ML estimates for known or invented materials:

With an ML model of a dielectric-dependent hybrid+SOC, we obtain for the La0.5Bi0.5ScO3/CaZr0.75Ti0.25O3 heterojunction, pseudomorphic on PrGaO3(001) (remark: this method failed a lab check) a hole barrier from the first layer into the second of 1.3 eV.
With an ML model of a dielectric-dependent hybrid+SOC, we obtain for the BaTiO3/PbTiO3 heterojunction, pseudomorphic on LSAT(001) (remark: this method failed a lab check) a hole barrier from the first layer into the second of -1.0 eV.
Calculations on the β-Al0.75In0.25GaO3/β-Al1.25In0.25Ga0.5O3 heterojunction, pseudomorphic on β-Al0.75In0.5Ga0.75O3(−201) with an ML model of a dielectric-dependent hybrid+SOC (remark: this method failed a lab check) yield a hole barrier from the first layer into the second of 0.2 eV.
With an ML model of a dielectric-dependent hybrid+SOC, we obtain for the CaZr0.75Ti0.25O3/KNbO3 heterojunction, pseudomorphic on LaAlO3(001) (remark: this method failed a lab check) a hole barrier from the first layer into the second of -0.1 eV.
Calculations on the β-Al0.75In0.5Ga0.75O3/β-(Al0.625Ga0.375)2O3 heterojunction, pseudomorphic on β-AlIn0.5Ga0.5O3(001) with an ML model of a dielectric-dependent hybrid+SOC (remark: this method failed a lab check) yield a hole barrier from the first layer into the second of 0.2 eV.
Calculations on the PbSnO3/CaHfO3 heterojunction, pseudomorphic on SrTiO3(001) with an ML model of a dielectric-dependent hybrid+SOC (remark: this method failed a lab check) yield a hole barrier from the first layer into the second of 0.8 eV.
With an ML model of a dielectric-dependent hybrid+SOC, we obtain for the KTaO3/NaSbO3 heterojunction, pseudomorphic on LaAlO3(001) (remark: this method failed a lab check) a hole barrier from the first layer into the second of 0.8 eV.
With an ML model of a dielectric-dependent hybrid+SOC, we obtain for the K0.5Ag0.5NbO3/Sr0.5Pb0.5HfO3 heterojunction, pseudomorphic on SrTiO3(001) (remark: this method failed a lab check) a hole barrier from the first layer into the second of -0.5 eV.